Values estimated by a neural network for real and hypothetical materials (not calculations)

When non-crystalline Te-Se-Ag (41 at.% Se and 6 at.% Ag, balance Te) is calculated with ML-r²SCAN with HSE06's shift (remark: a learned potential made the glass; this method failed a lab check), the estimated Tauc optical gap is 0.5 eV. We ran ML-r²SCAN with HSE06's shift on amorphous Zn80Bi20 oxide (remark: a learned potential made the glass; this method failed a lab check) and found that its estimated Tauc optical gap is 2.6 eV. We ran ML-r²SCAN with HSE06's shift on non-crystalline aluminum silicon strontium oxide (Si/(Al+Si+Sr) = 0.34, Sr/(Al+Si+Sr) = 0.17) (remark: a learned potential made the glass; this method failed a lab check) and found that its estimated Tauc optical gap is 6.1 eV. When non-crystalline SiMgYBON (26.6 at.% Si, 4.2 at.% Mg, 4.2 at.% Y, 3 at.% B, 49.6 at.% O and 12.4 at.% N) is calculated with ML-r²SCAN with HSE06's shift (remark: a learned potential made the glass; this method failed a lab check), the estimated Tauc optical gap is 5.5 eV. We ran ML-r²SCAN with HSE06's shift on non-crystalline AlHfLaON (15.2 at.% Al, 14.4 at.% Hf, 11.5 at.% La, 39.5 at.% O and 19.5 at.% N) (remark: a learned potential made the glass; this method failed a lab check) and found that its estimated Tauc optical gap is 3.8 eV. We ran ML-r²SCAN with HSE06's shift on non-crystalline SiLaCaON (24.5 at.% Si, 11.8 at.% La, 10.8 at.% Ca, 3.7 at.% O and 49.2 at.% N) (remark: a learned potential made the glass; this method failed a lab check) and found that its estimated Tauc optical gap is 3.5 eV. When non-crystalline silicon yttrium aluminum tungsten oxide (Y/(Si+Y+Al+W) = 0.16, Al/(Si+Y+Al+W) = 0.12, W/(Si+Y+Al+W) = 0.03) is calculated with ML-r²SCAN with HSE06's shift (remark: a learned potential made the glass; this method failed a lab check), the estimated Tauc optical gap is 5.8 eV. When amorphous Hf64Ge36 oxide is calculated with ML-r²SCAN with HSE06's shift (remark: a learned potential made the glass; this method failed a lab check), the estimated Tauc optical gap is 5.2 eV. We ran ML-r²SCAN with HSE06's shift on non-crystalline Y-Al-O (cation ratio Y:Al = 84:16) (remark: a learned potential made the glass; this method failed a lab check) and found that its estimated Tauc optical gap is 5.3 eV. We ran ML-r²SCAN with HSE06's shift on amorphous Ti73Al19Nb8 oxide (remark: a learned potential made the glass; this method failed a lab check) and found that its estimated Tauc optical gap is 4.1 eV. When amorphous Si51Al36Zn13 oxide is calculated with ML-r²SCAN with HSE06's shift (remark: a learned potential made the glass; this method failed a lab check), the estimated Tauc optical gap is 5.3 eV. When amorphous Al46Hf40Ti14 oxide is calculated with ML-r²SCAN with HSE06's shift (remark: a learned potential made the glass; this method failed a lab check), the estimated Tauc optical gap is 4.3 eV. We ran ML-r²SCAN with HSE06's shift on non-crystalline tantalum barium oxide (Ba/(Ta+Ba) = 0.32) (remark: a learned potential made the glass; this method failed a lab check) and found that its estimated Tauc optical gap is 5.0 eV. When non-crystalline Al-Lu-O (cation ratio Al:Lu = 58:42) is calculated with ML-r²SCAN with HSE06's shift (remark: a learned potential made the glass; this method failed a lab check), the estimated Tauc optical gap is 5.5 eV. When non-crystalline aluminum niobium lanthanum oxide (Nb/(Al+Nb+La) = 0.42, La/(Al+Nb+La) = 0.11) is calculated with ML-r²SCAN with HSE06's shift (remark: a learned potential made the glass; this method failed a lab check), the estimated Tauc optical gap is 4.5 eV. We ran ML-r²SCAN with HSE06's shift on non-crystalline bismuth lanthanum titanium oxide (La/(Bi+La+Ti) = 0.2, Ti/(Bi+La+Ti) = 0.09) (remark: a learned potential made the glass; this method failed a lab check) and found that its estimated Tauc optical gap is 3.2 eV.